Machine-learning estimates, not calculations

formula; space group; system; functional; remark; result
hafnium zirconate; Pc, No. 7; (F_{O} + Ca_{Hf}) complex, an ordered alloy; ML-predicted HSE06; shallow levels aren't counted; trap level E_t − E_v (+1/-1) 1 eV
monoclinic zirconium oxide; -; (N_{O} + Mo_{Zr}) complex; surrogate HSE06; shallow levels aren't counted; trap level E_t − E_v (+7/+6) 0.54 eV
diamond-cubic germanium; Fd3̄m, No. 227; (Nᵢ + C_{Ge}) complex; surrogate HSE06; shallow levels aren't counted; trap level E_t − E_v (0/-1) 0.57 eV
quartz (silicon(IV) oxide); P3₂21, No. 154; (Hᵢ + P_{Si}) complex; ML-HSE06; shallow levels aren't counted; trap level E_t − E_v (0/-2) 7.21 eV
indium gallium zinc oxide; P2/m, No. 10; (Li_{Ga} + Al_{Ga}) complex, an ordered alloy; ML-HSE06; shallow levels aren't counted; trap level E_t − E_v (-1/-2) 1.14 eV
dicopper oxide; Pn3̄m, No. 224; (Zn_{Cu} + P_{Cu}) complex; ML-predicted HSE06; shallow levels aren't counted; trap level E_t − E_v (+2/+1) 0.49 eV
diamond cubic elemental silicon; Fd3̄m, No. 227; pair made of a vanadium interstitial defect and substitutional In; ML-HSE06; shallow levels aren't counted; trap level E_t − E_v (+1/0) 0.85 eV
zinc-blende GaAs; F-43m; As on Ga's site next to F on As's site; surrogate HSE06; shallow levels aren't counted; trap level E_t − E_v (+2/0) 0.54 eV
anatase TiO2; I41/amd; Ga on O's site next to Si on Ti's site; ML-estimated HSE06; shallow levels aren't counted; trap level E_t − E_v (+1/0) 2.96 eV
zinc-blende gallium monophosphide; -; (Crᵢ + Mg_{Ga}) complex; estimated HSE06; shallow levels aren't counted; trap level E_t − E_v (0/-1) 1.85 eV
CuAu-type InGaAs₂; -; (Va_{As} + Re_{In}) complex, an ordered alloy; ML-estimated HSE06; shallow levels aren't counted; trap level E_t − E_v (+1/0) 0.62 eV
α-aluminium oxide; -; (Coᵢ + Ag_{Al}) complex; ML-estimated HSE06; shallow levels aren't counted; trap level E_t − E_v (+1/0) 1.92 eV
wurtzite gallium mononitride; P6₃mc, No. 186; (Crᵢ + Va_{Ga}) complex; surrogate HSE06; shallow levels aren't counted; trap level E_t − E_v (+2/+1) 0.46 eV
boron nitride; F4̄3m, No. 216; (Liᵢ + Hf_{B}) complex; ML-HSE06; shallow levels aren't counted; trap level E_t − E_v (+1/0) 3.96 eV
monoclinic hafnium dioxide; -; (Kᵢ + Lu_{Hf}) complex; ML-estimated HSE06; shallow levels aren't counted; trap level E_t − E_v (+1/0) 0.31 eV
tetragonal strontium titanium oxide; -; (Li_{Sr} + Al_{Ti}) complex; ML-estimated HSE06; shallow levels aren't counted; trap level E_t − E_v (0/-2) 0.62 eV
monoclinic gallia; -; (Cuᵢ + C_{O}) complex; ML-predicted HSE06; shallow levels aren't counted; trap level E_t − E_v (+2/+1) 2.07 eV
4H-SiC; P63mc; O on C's site next to S on Si's site; ML-predicted HSE06; shallow levels aren't counted; trap level E_t − E_v (+1/0) 2.38 eV
beta-trisilicon tetranitride; P6₃/m, No. 176; (Va_{Si} + Se_{N}) complex; ML-estimated HSE06; shallow levels aren't counted; trap level E_t − E_v (-2/-3) 3.16 eV
molybdenite (molybdenum(IV) sulfide); P6₃/mmc, No. 194; (Mg_{Mo} + Lu_{Mo}) complex; ML-HSE06; shallow levels aren't counted; trap level E_t − E_v (-1/-2) 0.92 eV
wurtzite aluminium nitride; P6₃mc, No. 186; (Hᵢ + Ni_{Al}) complex; ML-estimated HSE06; shallow levels aren't counted; trap level E_t − E_v (+1/0) 0.33 eV
cubic indium sesquioxide; -; (Sn_{In} + Si_{O}) complex; estimated HSE06; shallow levels aren't counted; trap level E_t − E_v (+3/+1) 1.75 eV
sinoite (disilicon dinitride oxide); -; (Sb_{Si} + Al_{Si}) complex; ML-predicted HSE06; shallow levels aren't counted; trap level E_t − E_v (+1/0) 0.23 eV
C; Fd-3m; interstitial Cu next to interstitial Li; ML-predicted HSE06; shallow levels aren't counted; trap level E_t − E_v (+1/0) 2.76 eV
hexagonal La2O3; P-3m1; Cu on La's site next to F on O's site; ML-predicted HSE06; shallow levels aren't counted; trap level E_t − E_v (-1/-3) 4.96 eV
2H-WSe2; P63/mmc; C on Se's site next to O on Se's site; ML-estimated HSE06; shallow levels aren't counted; trap level E_t − E_v (0/-1) 0.46 eV